Approximate values from a learned model for known or invented materials.

[ML-HSE06 + spin-orbit coupling] Al0.8125In0.1875Sb/GaAs heterostructure grown on GaAs(110) (remark: this method failed a lab check): hole barrier from the first layer into the second = 0.92 eV
[ML-HSE06 + spin-orbit coupling] In0.875Al0.125As/Hg0.3125Zn0.6875S0.5Se0.125Te0.375 on InP(001) (remark: this method failed a lab check): hole barrier from the first layer into the second = 0.36 eV
[ML-HSE06 + spin-orbit coupling] InP/AlAs0.1875Sb0.8125 on InAs(001) (remark: this method failed a lab check): hole barrier from the first layer into the second = -0.39 eV
[ML-HSE06 + spin-orbit coupling] Al0.8125Ga0.1875Sb/In0.75Al0.0625Ga0.1875As on GaAs0.0625Sb0.9375(001) (remark: this method failed a lab check): hole barrier from the first layer into the second = 0.27 eV
[ML-HSE06 + spin-orbit coupling] Ge0.0625Si0.9375/Ge heterostructure grown on Si(001) (remark: this method failed a lab check): hole barrier from the first layer into the second = -1.00 eV
[ML-HSE06 + spin-orbit coupling] In0.625Al0.0625Ga0.3125P/In0.375Al0.3125Ga0.3125As heterostructure grown on GaAs(001) (remark: this method failed a lab check): hole barrier from the first layer into the second = -0.44 eV
[ML-HSE06 + spin-orbit coupling] In0.1875Al0.8125Sb/In0.875Al0.125Sb on In0.125Al0.875Sb(001) (remark: this method failed a lab check): hole barrier from the first layer into the second = -0.49 eV
[ML-HSE06 + spin-orbit coupling] Cd0.6875Mg0.3125Te/Hg0.4375Cd0.5625Te on CdTe(001) (remark: this method failed a lab check): hole barrier from the first layer into the second = -0.41 eV